Q: What does ML-DFT (r2SCAN) give for Sr2GaSbO6 (I4/m)?
A: The electronic contribution to the dielectric constant is 4.0.

Q: What does ML-BEEF-vdW, on RPBE's structures give for hexagonal SnIr3(0001) surface (P63/mmc)?
A: The ΔE_CO* (BEEF-vdW) is -2.0 eV.

Q: What does ML-DFT (r2SCAN) give for tetragonal MoMn2Ni9 (P4/mmm)?
A: The shear modulus is 102 GPa.

Q: What does ML-r²SCAN+rVV10 give for monoclinic Ca6Co3Si6C13 (Cm)?
A: The estimated band gap Eg is 0.0 eV.

Task: estimate the ML-r²SCAN+rVV10 result for monoclinic K2HfIrO6(30-1) surface (Cm).
Answer: surface energy σ 1.1 J m⁻²

Task: estimate the ML-DFT (r2SCAN) result for trigonal Rb3NaRu2O8 (P-3m1).
Answer: effective hole mass 19 m₀

Task: estimate the ML model of the study of adsorption in HSE06+D4 (starting from r²SCAN's structures) result for the (0001) surface of Ba4GeSi (R-3m).
Answer: energy change on sulfur adsorption using the HSE06 hybrid functional with Grimme's D4 dispersion -2.5 eV

Q: What does ML-hybrid DFT (HSE06) give for S vacancy in SrB2S4 (P21/c) (remark: further charges may be stable)?
A: The E(0/-) - E_VBM is 2.6 eV.

Task: estimate the ML model of a learned potential result for amorphous Ga0.21Ge0.12Te0.23Se0.44.
Answer: dens. 4.8 g/cm^3

Task: estimate the ML-optB86b-vdW result for CsK8Br (P3m1).
Answer: estimated band gap Eg 0.0 eV

Q: What does ML-DFT (r2SCAN) give for LaAu3 (P63/mmc)?
A: The estimated band gap Eg is 0.0 eV.

Q: What does ML-r²SCAN+rVV10 with HSE06 band edges give for LaNbO4(110) [C2/c] contacted by YCo5(10-10) [P6/mmm] (remark: this method failed a lab check)?
A: The Schottky barrier Φn is 1.1 eV.

Q: What does ML-DFT (r2SCAN) give for amorphous Ge67B27Sr6 oxide (remark: a learned potential made the glass)?
A: The εs is 6.0.

Q: What does ML-r²SCAN+rVV10 give for amorphous Sn0.43In0.42Zn0.15O1.64 (remark: a learned potential made the glass)?
A: The Young's modulus of elasticity is 115 GPa.

Q: What does ML-RPBE give for the (120) surface of GdReCo (Imma)?
A: The adsorption energy of atomic oxygen at the GGA-RPBE level is -2.0 eV.

Task: estimate the ML-DFT (r2SCAN) result for orthorhombic VCoGa5 (Cmmm).
Answer: shear modulus 67 GPa

Task: estimate the ML-DFT (r2SCAN) result for orthorhombic Hf2TiAu3Zn3(130) surface (Cmcm).
Answer: electron work function 4.2 eV

Q: What does ML-DFT (r2SCAN) give for Fr6CrB6PdO16 (P63)?
A: The total (electronic + ionic) dielectric constant is 8.

Q: What does ML-r²SCAN+rVV10 give for Nb(110) [Im-3m] on Al4CO4(010) [Cmc21] (remark: this method failed a lab check)?
A: The work of separation per unit area is 1.9 J m⁻².

Task: estimate the ML-DFT (r2SCAN) result for amorphous Mo34P32B19Cr15 (remark: a learned potential made the glass).
Answer: formation energy per atom -0.2 eV/atom

Task: estimate the ML-DFT (r2SCAN) result for SiO2 with a TaN overlayer (remark: a learned potential made the glass; this method failed a lab check).
Answer: effective gate work function φm,eff 4.0 eV

Task: estimate the ML-r²SCAN with HSE06 band edges result for substitutional fluorine on the oxygen site in tetragonal Sr2MgSi2O7 (P-421m) (remark: further charges may be stable).
Answer: E(0/-) - E_VBM 5.3 eV

Task: estimate the ML-r²SCAN+rVV10 with HSE06 band edges result for TiS2(0001) [P-3m1] on a SnO2(101) [P42/mnm] substrate, coincidence cell 2.
Answer: valence band step from SnO2 to TiS2 2.0 eV

Q: What does ML-DFT (r2SCAN) give for the ScIn3/4H-SiC(0001) metal-semiconductor junction?
A: The specific interfacial energy is 1.3 J m⁻².

Task: estimate the ML-r²SCAN and r²SCAN+rVV10 result for KInS (Cmcm).
Answer: total (electronic + ionic) dielectric constant 11

Task: estimate the ML-r²SCAN+rVV10 with HSE06 band edges result for AgMg(110)/ScPO4(100).
Answer: Schottky barrier Φn 1.4 eV

Task: estimate the ML-DFT (r2SCAN) result for orthorhombic Fr3Ca2B6H12 (Pmmn).
Answer: shear modulus 13 GPa

Task: estimate the ML-r²SCAN+U result for Mg14ZnVO16 (P1).
Answer: heat of formation -2.9 eV/atom

Q: What does ML-DFT (r2SCAN) give for hexagonal Sr2ZnRhIr3Ge2 (P-6m2)?
A: The bulk modulus is 126 GPa.

Task: estimate the ML-r²SCAN+rVV10 with HSE06 band edges result for AlN(10-10) [P63mc] on a RuAl2(101) [Fddd] substrate.
Answer: valence band step from RuAl2 to AlN -3.2 eV

Task: estimate the ML-hybrid DFT (HSE06) result for substitutional magnesium on the copper site in tetragonal Cu2ZnSiS4 (I-42m) (remark: further charges may be stable).
Answer: E(+/0) - E_VBM 2.5 eV

Q: What does ML-RPBE give for the (001) surface of Ca2Mn2C3 (C2/m)?
A: The RPBE-calculated adsorption energy E_ads for CO is -1.1 eV.